Formula & Space group & Method & F_vib(50 K) [meV atom⁻¹] \\
\hline
copper zirconium selenide (CuZrSe3) & C2/m & ML-DFT (r2SCAN) & 24.9 \\
LaCr3O6 & I-42m & ML-r²SCAN+U & 71.1 \\
LaTiO3 (lanthanum titanium trioxide) & Pnma & ML-r²SCAN+U & 57.2 \\
yttrium zirconium titanium antimonide (YZrTiSb2) & Fm-3m & ML-r²SCAN+rVV10 & 26.8 \\
barium tin sulfide (Ba3Sn2S6) & C2/c & ML-r²SCAN+rVV10 & 28.2 \\
Fe-Pd compound FePd5 & Cmmm & ML-DFT (r2SCAN) & 26.9 \\
MgSeO4 (magnesium selenate) & P2/c & ML-DFT (r2SCAN) & 81.8 \\
lanthanum magnesium palladium oxide (La2Mg2PdO6) & C2/c & ML-DFT (r2SCAN) & 58.8 \\
O6 Sc2 Si1 Sr1 & C2 & ML-DFT (r2SCAN) & 75.1 \\
neptunium tantalum nickel nitride (Np16Ta8NiN2) & I4/mmm & ML-DFT (r2SCAN) & 20.0 \\
Br2 Hg3 Te2 & I213 & ML-r²SCAN+rVV10 & 11.1 \\
Lu2 O4 & P21/c & ML-DFT (r2SCAN) & 62.4 \\